1L ZrS2/Zr(10-10) by ML-r2SCAN+rVV10 with HSE06 band edges (remark: this method failed a lab check) => Ec − EF at the interface 0.61 eV
1L α-In2Se3 (octahedral In down)/TiTe2 by ML-r2SCAN+rVV10 with HSE06 band edges (remark: this method failed a lab check) => Ec − EF at the interface -0.12 eV
monolayer SnO on 1T-TaSe2 by ML-r2SCAN+rVV10 with HSE06 band edges (remark: this method failed a lab check) => Ec − EF at the interface 2.66 eV
1L MoSSe (Se side down)/Ir(111) by ML-r2SCAN+rVV10 with HSE06 band edges (remark: this method failed a lab check) => Ec − EF at the interface 1.02 eV
1L SnSe/Ga(010) by ML-r2SCAN+rVV10 with HSE06 band edges (remark: this method failed a lab check) => Ec − EF at the interface 0.71 eV
monolayer GeS on TaN(100) by ML-r2SCAN+rVV10 with HSE06 band edges (remark: this method failed a lab check) => Ec − EF at the interface 0.79 eV
1L ZrS3/TiTe2 by ML-r2SCAN+rVV10 with HSE06 band edges (remark: this method failed a lab check) => Ec − EF at the interface 0.34 eV
1L PtTe2/As(0001) by ML-r2SCAN+rVV10 with HSE06 band edges (remark: this method failed a lab check) => Ec − EF at the interface 0.44 eV
1L α-In2Se3 (octahedral In down)/Os(0001) by ML-r2SCAN+rVV10 with HSE06 band edges (remark: this method failed a lab check) => Ec − EF at the interface -0.21 eV
1L BiOI/VTe2 by ML-r2SCAN+rVV10 with HSE06 band edges (remark: this method failed a lab check) => Ec − EF at the interface 0.05 eV
1L InSe/Pd(100) by ML-r2SCAN+rVV10 with HSE06 band edges (remark: this method failed a lab check) => Ec − EF at the interface 0.65 eV
monolayer PbI2 on Cu(110) by ML-r2SCAN+rVV10 with HSE06 band edges (remark: this method failed a lab check) => Ec − EF at the interface -0.22 eV
monolayer Sb2Te3 on Ni(100) by ML-r2SCAN+rVV10 with HSE06 band edges (remark: this method failed a lab check) => Ec − EF at the interface -0.18 eV
1L GeSe/Cd(10-10) by ML-r2SCAN+rVV10 with HSE06 band edges (remark: this method failed a lab check) => Ec − EF at the interface 0.76 eV
1L SnSe2/PtTe by ML-r2SCAN+rVV10 with HSE06 band edges (remark: this method failed a lab check) => Ec − EF at the interface 0.17 eV
1L GeS/IrO2(110) by ML-r2SCAN+rVV10 with HSE06 band edges (remark: this method failed a lab check) => Ec − EF at the interface 1.40 eV
1L SnSe2/Sc(0001) by ML-r2SCAN+rVV10 with HSE06 band edges (remark: this method failed a lab check) => Ec − EF at the interface 0.41 eV
1L InSe/HfSiS by ML-r2SCAN+rVV10 with HSE06 band edges (remark: this method failed a lab check) => Ec − EF at the interface 0.63 eV
1L arsenene/Pt(111) by ML-r2SCAN+rVV10 with HSE06 band edges (remark: this method failed a lab check) => Ec − EF at the interface 0.91 eV
1L SnS/Fe(110) by ML-r2SCAN+rVV10 with HSE06 band edges (remark: this method failed a lab check) => Ec − EF at the interface 0.95 eV
1L TiS3/TiTe2 by ML-r2SCAN+rVV10 with HSE06 band edges (remark: this method failed a lab check) => Ec − EF at the interface 0.41 eV
monolayer GaS on Mo(111) by ML-r2SCAN+rVV10 with HSE06 band edges (remark: this method failed a lab check) => Ec − EF at the interface 1.00 eV
1L PdS2/TaN(100) by ML-r2SCAN+rVV10 with HSE06 band edges (remark: this method failed a lab check) => Ec − EF at the interface 0.97 eV
1L HfS2/Pb(111) by ML-r2SCAN+rVV10 with HSE06 band edges (remark: this method failed a lab check) => Ec − EF at the interface 0.25 eV